Estimates, from a fitted model

Table. ML-estimated static dielectric constant.
SnCl$_{4}$ is 4.53
BaZr$_{0.63}$Hf$_{0.37}$O$_{3}$ is 45.7
ScLaSrO$_{4}$ is 23.9
C2/m La4TiS4O4 is 31.0
AsP$_{3}$F$_{20}$ is 3.38
NiEuO$_{4}$ is 14.8
P-31c CrSrTeS$_{6}$ is 13.4
P2$_{1}$/c BeGaTeO$_{5}$H is 9.2